# Approximate values from a learned model for materials that may not exist

When PbThSe3 (Cmcm) is calculated with ML-r2SCAN meta-GGA, the vibrational Helmholtz energy A_vib at 1000 K is -527 meV per atom.
We ran ML-r²SCAN+rVV10 on LuZn3BiTe6 (No. 160) and found that its vibrational Helmholtz energy A_vib at 1000 K is -520 meV per atom.
When CaBi2S4 (No. 62) is calculated with ML-r²SCAN+rVV10, the vibrational Helmholtz energy A_vib at 1000 K is -422 meV per atom.
When Cd5SeS4 (P3m1) is calculated with ML-r2SCAN meta-GGA, the vibrational Helmholtz energy A_vib at 1000 K is -440 meV per atom.
We ran ML-r²SCAN+rVV10 on Cs2RbCu3Au6S6 (No. 13) and found that its vibrational Helmholtz energy A_vib at 1000 K is -494 meV per atom.
We ran ML-r2SCAN meta-GGA on YAgHfS4 (Imma) and found that its vibrational Helmholtz energy A_vib at 1000 K is -387 meV per atom.
We ran ML-r2SCAN meta-GGA on BaSnTeS3O2 (No. 160) and found that its vibrational Helmholtz energy A_vib at 1000 K is -369 meV per atom.
When barium zinc fluoride (No. 88) is calculated with ML-r2SCAN meta-GGA, the vibrational Helmholtz energy A_vib at 1000 K is -365 meV per atom.
We ran ML-r2SCAN meta-GGA on Ag2InBS4 (No. 82) and found that its vibrational Helmholtz energy A_vib at 1000 K is -367 meV per atom.
When Ti4O5N2 (No. 108) is calculated with ML-r2SCAN meta-GGA, the vibrational Helmholtz energy A_vib at 1000 K is -166 meV per atom.
We ran ML-r²SCAN+rVV10 on GaC4O2H4Cl2 (No. 12) and found that its vibrational Helmholtz energy A_vib at 1000 K is -43 meV per atom.
When calcium selenate (No. 14) is calculated with ML-r2SCAN meta-GGA, the vibrational Helmholtz energy A_vib at 1000 K is -222 meV per atom.
When AgZnAlSe3 (Cm) is calculated with ML-r²SCAN+rVV10, the vibrational Helmholtz energy A_vib at 1000 K is -430 meV per atom.
We ran ML-r2SCAN meta-GGA on Co3InAs (No. 221) and found that its vibrational Helmholtz energy A_vib at 1000 K is -381 meV per atom.
When MgP2 (No. 98) is calculated with ML-r2SCAN meta-GGA, the vibrational Helmholtz energy A_vib at 1000 K is -279 meV per atom.
When zinc iodide (No. 166) is calculated with ML-r²SCAN+rVV10, the vibrational Helmholtz energy A_vib at 1000 K is -565 meV per atom.
We ran ML-r2SCAN meta-GGA on SrMg4 (I4/mmm) and found that its vibrational Helmholtz energy A_vib at 1000 K is -418 meV per atom.
We ran ML-r2SCAN meta-GGA on CaLa2Te3 (Immm) and found that its vibrational Helmholtz energy A_vib at 1000 K is -507 meV per atom.
When Li2SiPdC2 (No. 6) is calculated with ML-r2SCAN meta-GGA, the vibrational Helmholtz energy A_vib at 1000 K is -188 meV per atom.
When CdGa2GeN4 (I-42m) is calculated with ML-r2SCAN meta-GGA, the vibrational Helmholtz energy A_vib at 1000 K is -193 meV per atom.
When Ca2CdGeC2O7F4 (No. 2) is calculated with ML-r2SCAN meta-GGA, the vibrational Helmholtz energy A_vib at 1000 K is -193 meV per atom.
When Co2ZrAu (No. 225) is calculated with ML-r2SCAN meta-GGA, the vibrational Helmholtz energy A_vib at 1000 K is -406 meV per atom.
We ran ML-r2SCAN meta-GGA on NaTaTeO6 (P-31c) and found that its vibrational Helmholtz energy A_vib at 1000 K is -216 meV per atom.
We ran ML-r²SCAN+rVV10 on Cs3Y2I9 (No. 167) and found that its vibrational Helmholtz energy A_vib at 1000 K is -635 meV per atom.
When double perovskite Sr2ZnUO6 is calculated with ML-r2SCAN meta-GGA, the vibrational Helmholtz energy A_vib at 1000 K is -292 meV per atom.
When Bi2MgGeO6 (No. 146) is calculated with ML-r2SCAN meta-GGA, the vibrational Helmholtz energy A_vib at 1000 K is -246 meV per atom.
When ordered BeSiAs1.5P0.5 (No. 5) is calculated with ML-r2SCAN meta-GGA, the vibrational Helmholtz energy A_vib at 1000 K is -238 meV per atom.
When Co4Sb2Te2O4F21 (No. 2) is calculated with ML-r²SCAN+U+rVV10, the vibrational Helmholtz energy A_vib at 1000 K is -285 meV per atom.
We ran ML-r2SCAN meta-GGA on Ca3TiTe3 (No. 63) and found that its vibrational Helmholtz energy A_vib at 1000 K is -455 meV per atom.
We ran ML-r2SCAN meta-GGA on PdMg3 (No. 62) and found that its vibrational Helmholtz energy A_vib at 1000 K is -373 meV per atom.
We ran ML-r²SCAN+rVV10 on K6Li2SO3 (Pm) and found that its vibrational Helmholtz energy A_vib at 1000 K is -356 meV per atom.
When KTlPd3S4 (No. 19) is calculated with ML-r²SCAN+rVV10, the vibrational Helmholtz energy A_vib at 1000 K is -408 meV per atom.